# Values estimated by a neural network

* CuSc$_{3}$Hf$_{2}$ (space group #99): ML-r2SCAN meta-GGA electrical resistivity at 300 K 62 uOhm cm
* PdAg$_{5}$Ga$_{2}$Dy$_{2}$ (space group #150): ML-r2SCAN meta-GGA electrical resistivity at 300 K 44.3 uOhm cm
* ordered SrMg$_{0.5}$Zn$_{0.5}$Ge (space group #121): ML-r2SCAN meta-GGA electrical resistivity at 300 K 88 uOhm cm
* Al$_{2}$YGe$_{2}$ (space group #150): ML-r2SCAN meta-GGA electrical resistivity at 300 K 27.5 uOhm cm
* LiSc7Zn8 (space group Pm-3m): ML-r2SCAN meta-GGA electrical resistivity at 300 K 30.4 uOhm cm
* Pd6As5S (space group P6mm): ML-r2SCAN meta-GGA electrical resistivity at 300 K 58 uOhm cm
* WTiB$_{2}$ (space group #119): ML-r2SCAN meta-GGA electrical resistivity at 300 K 14.3 uOhm cm
* MoPt3 (space group P-6m2): ML-r2SCAN meta-GGA electrical resistivity at 300 K 19.3 uOhm cm